crystal  theory  remark  valence band offset ΔE_v (positive if lower in the substrate) [eV]
I4/mmm La2O2Te(101) on F-43m CdTe(110)  ML-r²SCAN+rVV10 with HSE06 band edges  -  0.6
Bi4Te3 (10-14) (R-3m)/BaSnO3 (100) (Pm-3m) stack  ML-r²SCAN+rVV10 with HSE06 band edges  -  2.8
NdAlO3 (10-14) (R-3c)/SrCaGe (100) (Pnma) stack  ML-r²SCAN+rVV10 with HSE06 band edges  4f levels left out  -4.6
Pnma BaCu2S2(001) on I-42d CuInS2(110)  ML-r²SCAN+rVV10 with HSE06 band edges  -  0.2
PbS (100) (Fm-3m)/AlInP2 (001) (P-4m2) [zincblende (100)] stack  ML-r²SCAN+rVV10 with HSE06 band edges  -  0.4
Pnma P2O5(100) on Pca21 ZrO2(100)  ML-r²SCAN+rVV10 with HSE06 band edges  -  -2.9
Pnma Cs2S(001) on P4/nmm WO3(001)  ML-r²SCAN+rVV10 with HSE06 band edges  -  1.8
BaZnOS (010) (Cmcm)/WS2 (0001) (P63/mmc) stack  ML-r²SCAN+rVV10 with HSE06 band edges  -  -0.9